Estimates for ideal, clean interfaces

{"compound": "Fd-3m LaRh2(100) on P-3m1 AgScSe2(10-14)", "method": "ML-r²SCAN+rVV10", "remark": "this method failed a lab check: work of separation", "work of separation [J/m²]": 2.02}
{"compound": "I4/mmm Y2BiO2(101) on Fm-3m Co2MnSi(111)", "method": "ML-r²SCAN+rVV10", "work of separation [J/m²]": 2.15}
{"compound": "GaP(110) [F-43m]/PbTiO₃(110) [Pm-3m] interface", "method": "ML-r²SCAN+rVV10", "work of separation [J/m²]": 1.48}
{"compound": "Ti₆O(10-10) [P-31c]/ScAlCO(01-12) [R-3m] interface", "method": "ML-r²SCAN+rVV10", "remark": "this method failed a lab check: work of separation", "work of separation [J/m²]": 2.14}
{"compound": "HoAs(100) [Fm-3m]/Th(111) [Fm-3m] interface", "method": "ML-r²SCAN+rVV10", "work of separation [J/m²]": 1.77}
{"compound": "Pm-3m NdB6(111) on P42/mnm TaO2(101)", "method": "ML-r²SCAN+rVV10", "work of separation [J/m²]": 1.95}
{"compound": "PaIr₃(111) [Pm-3m]/Si(111) [Fd-3m] interface", "method": "ML-r²SCAN+rVV10", "remark": "this method failed a lab check: work of separation", "work of separation [J/m²]": 3.63}
{"compound": "Fm-3m Cu(110) on Pnma Co2Si(001)", "method": "ML-r²SCAN+rVV10", "work of separation [J/m²]": 4.35}
{"compound": "TaN(10-10) [P-6m2]/ZrSi₂(010) [Cmcm] interface", "method": "ML-r²SCAN+rVV10", "work of separation [J/m²]": 2.86}
{"compound": "La(001) on Al-ended Ti2AlC(0001) (211 MAX structure)", "method": "ML-r²SCAN+rVV10", "remark": "this method has passed no lab check, and failed one on pairs that react", "work of separation [J/m²]": 1.95}
{"compound": "Rh(001)/Sn-ended CaSnO₃(010) (orthorhombic perovskite type)", "method": "ML-r²SCAN+rVV10", "remark": "this method failed a lab check: a work of adhesion's change between two substrates", "work of separation [J/m²]": 2.44}
{"compound": "LaRh₂(111) [Fd-3m]/NiSi₂(110) [Fm-3m] interface", "method": "ML-r²SCAN+rVV10", "work of separation [J/m²]": 2.85}
{"compound": "MoO₂(100) [P2₁/c]/Pd₂Ge(11-21) [P-62m] interface", "method": "ML-r²SCAN+rVV10", "work of separation [J/m²]": 1.36}
{"compound": "P21/m HfTe3(001) on Pnma LaInO3(110)", "method": "ML-r²SCAN+rVV10", "remark": "this method failed a lab check: work of separation", "work of separation [J/m²]": 0.39}
{"compound": "V₂AlC(0001) [P6₃/mmc]/Ta₅Si₃(101) [I4/mcm] interface", "method": "ML-r²SCAN+rVV10", "work of separation [J/m²]": 5.19}
{"compound": "DyH₂(111) [Fm-3m]/Ba₂Bi₂O₅(100) [P2₁/c] interface", "method": "ML-r²SCAN+rVV10", "remark": "this method failed a lab check: work of separation", "work of separation [J/m²]": 1.21}